{"formula": "CdZnY4Se8", "sg": "P-4", "xc": "ML-r2SCAN+rVV10", "net magnetic moment μ [μ_B/atom]": 0.000}
{"formula": "Sr6Zr5Ti5Cu8Mo8", "sg": "C2/m", "xc": "ML-DFT (r2SCAN)", "net magnetic moment μ [μ_B/atom]": 0.001}
{"formula": "V4NaGaN2", "sg": "P-6m2", "xc": "ML-DFT (r2SCAN)", "net magnetic moment μ [μ_B/atom]": 0.000}
{"formula": "Mg₂Zr₃O₈", "sg": "R-3m, #166", "xc": "ML-hybrid DFT (HSE06)", "net magnetic moment μ [μ_B/atom]": 0.000}
{"formula": "Ti₂Nb₂AsPO₁₄", "sg": "P-1, #2", "xc": "ML-DFT (r2SCAN)", "net magnetic moment μ [μ_B/atom]": 0.000}
{"formula": "Ca₃Zn₄", "sg": "P-1, #2", "xc": "ML-DFT (r2SCAN)", "net magnetic moment μ [μ_B/atom]": 0.001}
{"formula": "Fe₂GaGe", "sg": "I4/mmm, #139", "xc": "ML-DFT (r2SCAN)", "net magnetic moment μ [μ_B/atom]": 0.000}
{"formula": "RbNb(PO₄)₂", "sg": "P-3, #147", "xc": "ML-DFT (r2SCAN)", "net magnetic moment μ [μ_B/atom]": 0.000}
{"formula": "CsBi₂VO₆", "sg": "Cc, #9", "xc": "ML-r2SCAN+rVV10", "net magnetic moment μ [μ_B/atom]": 0.000}
{"formula": "Ca₃Be₁₂NiSn₁₆O₄₈", "sg": "Fmm2, #42", "xc": "ML-hybrid DFT (HSE06)", "net magnetic moment μ [μ_B/atom]": 0.031}
{"formula": "AcZrCl6", "sg": "C2/m", "xc": "ML-r2SCAN+U+rVV10", "net magnetic moment μ [μ_B/atom]": 0.012}
{"formula": "Cu₂CoLa₂O₆", "sg": "P2₁/c, #14", "xc": "ML-r2SCANh", "net magnetic moment μ [μ_B/atom]": 0.000}
{"formula": "HgCdPI", "sg": "Pmma", "xc": "ML-r2SCAN+rVV10", "net magnetic moment μ [μ_B/atom]": 0.000}
{"formula": "Y₂Cd₂Se₅", "sg": "I-4m2, #119", "xc": "ML-r2SCAN+rVV10", "net magnetic moment μ [μ_B/atom]": 0.000}
{"formula": "NiMoAs4", "sg": "Cm", "xc": "ML-DFT (r2SCAN)", "net magnetic moment μ [μ_B/atom]": 0.000}
{"formula": "SnNbCO₅", "sg": "C2/c, #15", "xc": "ML-r2SCAN+rVV10", "net magnetic moment μ [μ_B/atom]": 0.000}
{"formula": "SrAs₂Te₃", "sg": "P6₃/mmc, #194", "xc": "ML-DFT (r2SCAN)", "net magnetic moment μ [μ_B/atom]": 0.000}
{"formula": "Nb₇N₈", "sg": "P-1, #2", "xc": "ML-r2SCAN+rVV10", "net magnetic moment μ [μ_B/atom]": 0.000}
{"formula": "LiPdBi₂", "sg": "P-3m1, #164", "xc": "ML-DFT (r2SCAN)", "net magnetic moment μ [μ_B/atom]": 0.000}
{"formula": "TaVAs₃O₁₂", "sg": "R3c, #161", "xc": "ML-r2SCAN+U", "net magnetic moment μ [μ_B/atom]": 0.048}
{"formula": "YZrSe₂", "sg": "P-6m2, #187", "xc": "ML-DFT (PBEsol)", "net magnetic moment μ [μ_B/atom]": 0.000}
{"formula": "EuAg15BeAl7B8O32", "sg": "P1", "xc": "ML-DFT (r2SCAN)", "net magnetic moment μ [μ_B/atom]": 0.104}
{"formula": "CoZrF₇", "sg": "P2₁, #4", "xc": "ML-r2SCAN+U+rVV10", "net magnetic moment μ [μ_B/atom]": 0.000}
{"formula": "Yb5Sm2Al10Pd3", "sg": "Fm-3m", "xc": "ML-DFT (r2SCAN)", "remark": "4f moments left out", "net magnetic moment μ [μ_B/atom]": 0.000}